Machine-learning estimates, not calculations

Formula	Symmetry	System	Theory	Result
c-Si	-	Ag on Si's site next to Al on Si's site	surrogate HSE06	binding energy of the complex formed via Ag_Si(0) + Al_Si(-1) → Ag_Si–Al_Si(-1) 0.75 eV
monoclinic HfO2	P21/c	O monovacancy paired with a single Li interstitial at nearest-neighbour distance	surrogate HSE06	binding energy, neutral complex from neutral partners 1.35 eV
wurtzite AlN	-	Sn_Al substitution beside Sc substituting for Al	ML-predicted HSE06	binding energy evaluated at the conduction band's bottom 0.31 eV
zinc-blende GaP	-	Lu substituting for Ga as a nearest neighbour of a vacant P site	ML-predicted HSE06	stabilization energy of the pair in Lu_Ga(0) + v_P(+3) → Lu_Ga–v_P(+3) 0.43 eV
zinc-blende SiGe	F-43m	P substituting for Si with Cr at an interstitial site as its nearest neighbour, an ordered alloy	ML-estimated HSE06	binding energy of the complex formed via P_Si(+1) + Cr_i(+1) → P_Si–Cr_i(+2) -0.23 eV
monoclinic ZrO2	-	Ga on Zr's site next to P on Zr's site	ML-predicted HSE06	neutral complex dissociation energy 4.29 eV
wurtzite GaN	P63mc	Ti atom occupying a Ga site next to Y replacing a Ga atom	surrogate HSE06	E_B (neutral) 0.14 eV
rhombohedral LaAlO3	-	Mg in place of one Al atom beside B in place of one Al atom	estimated HSE06	binding energy with pair and constituents neutral 0.68 eV
In0.5Ga0.5As, with In and Ga in alternate (001) planes (the real alloy is mostly random)	-	Al at a Ga site paired with a C interstitial	ML-predicted HSE06	binding energy evaluated at mid-gap 0.33 eV
4H-SiC	-	B on C's site next to interstitial N	surrogate HSE06	binding energy of the neutral pair 2.21 eV
zinc-blende GaAs	-	substitutional chlorine on the arsenic sublattice next to a selenium atom occupying an arsenic site	surrogate HSE06	charge-conserving binding energy for Cl_As(0) + Se_As(+1) → Cl_As–Se_As(+1) 0.31 eV
antiferrodistortive SrTiO3	-	nearest-neighbor pair of a C_i interstitial and Ge on the Ti site	surrogate HSE06	binding energy for Ge_Ti(0) + C_i(+2) → Ge_Ti–C_i(+2) 0.28 eV